Surrogate-model predictions

Compound; Symmetry; Case; Functional; Remark; Result
Si; -; Mn–Sc defect pair (Mnᵢ–Sc_{Si}); surrogate HSE06; shallow levels aren't counted; (+/0) level relative to the valence band maximum 0.84 eV
monoclinic HfO2; P21/c; P on O's site next to interstitial Cu; ML-predicted HSE06; shallow levels aren't counted; (+/0) level relative to the valence band maximum 2.58 eV
hexagonal La₂O₃; -; F–Ga defect pair (Fᵢ–Ga_{O}); ML-estimated HSE06; shallow levels aren't counted; (3−/4−) level relative to the valence band maximum 4.86 eV
AlN; -; Li–Hf defect pair (Liᵢ–Hf_{Al}); ML-predicted HSE06; shallow levels aren't counted; (0/−) level relative to the valence band maximum 5.23 eV
monoclinic ZrO₂; P2₁/c; Re–Ba defect pair (Re_{Zr}–Ba_{Zr}); ML-estimated HSE06; shallow levels aren't counted; (0/−) level relative to the valence band maximum 3.21 eV
2H-WSe₂; -; vacancy–Mg defect pair (Va_{Se}–Mg_{W}); estimated HSE06; shallow levels aren't counted; (0/−) level relative to the valence band maximum 0.71 eV
HfZrO₄; Pc; N–Al defect pair (Nᵢ–Al_{Hf}), an ordered alloy; ML-HSE06; shallow levels aren't counted; (2+/+) level relative to the valence band maximum 1.71 eV
GaN; -; P–Ba defect pair (P_{N}–Ba_{Ga}); ML-HSE06; shallow levels aren't counted; (4+/+) level relative to the valence band maximum 0.49 eV
cubic In₂O₃; -; Cu–Al defect pair (Cuᵢ–Al_{In}); estimated HSE06; shallow levels aren't counted; (2+/+) level relative to the valence band maximum 1.58 eV
4H-SiC; -; Ti–Sn defect pair (Ti_{Si}–Sn_{Si}); ML-predicted HSE06; shallow levels aren't counted; (0/−) level relative to the valence band maximum 3.02 eV
low quartz (SiO₂); -; F–Na defect pair (Fᵢ–Na_{Si}); ML-HSE06; shallow levels aren't counted; (2+/+) level relative to the valence band maximum 0.47 eV
Si₂N₂O; Cmc2₁; Se–Ag defect pair (Se_{N}–Ag_{Si}); surrogate HSE06; shallow levels aren't counted; (−/2−) level relative to the valence band maximum 2.96 eV